Learned estimates of DFT results for known or invented materials:

crystal  symmetry  system  theory  remark  result
Sn-terminated Zr2SnC(0001) with an In(101) overlayer  -  -  ML-r2SCAN+rVV10  this method failed a lab check  work of separation 1.48 J/m²
Ca2 Cu11 Ga3 In8 Tb1(11-20)  No. 147  -  ML-r²SCAN  -  surface energy 0.99 J/m²
Au4 K3 Te4  No. 194  -  ML-GGA-PBEsol  -  bulk modulus 30.5 GPa
Cd5 Li6 Sb4 Sn1  No. 82  temperature: 300  ML-r²SCAN  -  mean lattice thermal conductivity with one isotope of each element at 300 K by the Boltzmann equation in r2SCAN 1.44 W/(m K)